# Neural-network predictions for possibly hypothetical materials (not calculations)

With ML-r²SCAN, we obtain for the (10-11) face of trigonal ThNi2P2 (P3_221) a WF of 4.0 eV.